Rough figures, taken from calculations and perturbed at random

polar orthorhombic HfO2, Zr on Hf's site next to a vacancy of O by approximate HSE06 -> transition level above valence band (0/-1) 5.16 eV
h-BN in P63/mmc, Mg_B-N_B complex by approximate HSE06 -> ε(+1/0) − E_V 1.57 eV
LiTaO3, interstitial Ni atoms in the 0 charge state, rhombohedral by approximate r2SCAN -> long-range migration barrier (within the (0 0 1) plane) 0.67 eV
cubic CaF2, interstitial F atom immediately neighbouring a single Y atom replacing Ca by approximate HSE06 (remark: the host may rearrange around Y_Ca–F_i(-1)) -> ε(0/-1) above the valence band maximum 8.76 eV
bcc W, vacancy-assisted Ti on W sites (with V_W) by approximate r2SCAN -> energy barrier for diffusion (excluding formation) (in all three dimensions) 1.81 eV
cubic In2O3, Si_In-V_In complex by approximate HSE06 (remark: the host may rearrange around Si_In–v_In(+3); the host may rearrange around Si_In–v_In(+2)) -> transition level above valence band (+3/+2) -0.01 eV
alpha-quartz SiO2 in P3221, C atom occupying a Si site next to a P_Si substitution by approximate HSE06 (remark: the host may rearrange around C_Si–P_Si(-1)) -> energy of the +1/-1 transition above the valence band top 4.91 eV
zinc-blende SiGe, As on Si's site next to P on Si's site, an ordered alloy by approximate HSE06 (remark: As_Si–P_Si(+1) can rearrange into a lower defect; As_Si–P_Si can rearrange into a lower defect; P_Si(+1) can rearrange into a lower defect) -> neutral complex dissociation energy -0.01 eV
quartz-type GeO2, substitutional Cl on the O sublattice diffusing with a O vacancy, q = +1 by approximate r2SCAN -> migration barrier (along [0 0 1]) 4.08 eV
wurtzite GaN, substitutional S on the N site and Ca occupying one Ga site on neighbouring sites by approximate HSE06 -> association energy for Ca_Ga(0) + S_N(+1) → Ca_Ga–S_N(+1) 0.1 eV
alpha-Ge, In_Ge substitutional defect next to the Ga-on-Ge substitution by approximate HSE06 -> energy of the 0/-1 transition below the conduction band bottom 0.61 eV
α-Al2O3, nearest-neighbor pair of zinc in place of one aluminum atom and lanthanum replacing an aluminum atom by approximate HSE06 (remark: La_Al–Zn_Al(+3) may not be converged; the host may rearrange around La_Al–Zn_Al(+2); the host may rearrange around La_Al–Zn_Al(+3)) -> E(+3/+2) − E_VBM 0.41 eV
rock-salt MgO, N_O-N_O complex by approximate HSE06 -> complex binding energy for total charge -1 0.65 eV
rutile TiO2, nearest-neighbor pair of a Nb_Ti substitution and a F_O substitution by approximate HSE06 (remark: sensitive to the host's soft mode) -> neutral-state association energy -0.19 eV
monoclinic ZrO2 in P21/c, nearest-neighbor pair of N substituting for O and C in place of one O atom by approximate HSE06 (remark: C_O(+6) may not be converged; a level of C_O–N_O may be missing) -> binding energy of the +5 complex 2.85 eV
3C-SiC, interstitial Fe, q = +2 by approximate r2SCAN (remark: At the highest saddle the closed shell isn't the lowest electronic state; If the spin changes on the way, to 4 unpaired electrons, the barrier in r2SCAN could be as low as 2.76 eV; If the spin changes on the way, to 4 unpaired electrons, the barrier in HSE06 could be as low as 2.55 eV; If the spin changes on the way, to 2 unpaired electrons, the barrier in r2SCAN in the smaller cell could be as low as 2.86 eV) -> migration barrier (in all three dimensions) 3.13 eV
diamond cubic Si in Fd-3m, Ge atom occupying a Si site paired with Zn substituting for Si by approximate HSE06 -> binding energy (positive if they attract) (Ge_Si(0) + Zn_Si(-1) → Ge_Si–Zn_Si(-1)) 0.27 eV
rhombohedral perovskite LaAlO3, Mg on Al's site next to Sr on La's site by approximate HSE06 (remark: the host may rearrange around Mg_Al–Sr_La(+2); the host may rearrange around Mg_Al–Sr_La(+1)) -> distance of the +2/+1 level below the conduction band 5.31 eV
cubic Y2O3, Ge_Y-N_O complex by approximate HSE06 (remark: some electrons of Ge_Y–N_O(-3) may be the host's own) -> transition level below conduction band (-2/-3) 0.44 eV
rutile SnO2 in P42/mnm, complex of Sb occupying one Sn site and the In-on-Sn substitution at nearest-neighbour separation by approximate HSE06 -> complex binding energy for total charge +1 0.43 eV
zircon, ZrSiO4, substitutional P on the Si site with a vacancy on the Zr sublattice as its nearest neighbour by approximate HSE06 (remark: the host may rearrange around P_Si–v_Zr(+2); a lower state of P_Si–v_Zr(+2) may be missing; the host may rearrange around P_Si–v_Zr(+1); P_Si–v_Zr can rearrange into a lower defect) -> transition level above valence band (+2/+1) 0.92 eV
ZnO in P63mc, S migration by the vacancy mechanism, wurtzite, on O's site, paired with a vacancy of O, charge +2 by approximate r2SCAN -> hopping barrier for long-range diffusion (within the (0 0 1) plane) 1.8 eV
monoclinic Ga2O3, interstitial O by approximate HSE06 -> location of ε(0/-2) above the valence band edge 3.06 eV
cubic diamond (C), Sn on C's site next to interstitial C by approximate HSE06 (remark: Sn_C–C_i(+1) may not be converged) -> binding energy of the +1 complex 2.46 eV